Values estimated by a neural network for real and hypothetical materials:

monoclinic rubidium neptunium plutonium selenide (Rb₃NpPu₂Se₆) (#12) | ML-r²SCAN+rVV10 | energy of formation: -1.8 eV per atom
Sc6Nb3Ce2N7 (R-3m) | ML-DFT-r2SCAN | energy of formation: -1.5 eV per atom
Sc3GaB (Pm-3m) | ML-DFT-PBEsol | energy of formation: -0.4 eV per atom
rhombohedral Zr₁₀Sc₄Se₁₃S₁₃ (#146) | ML-DFT-HSE06 | energy of formation: -1.7 eV per atom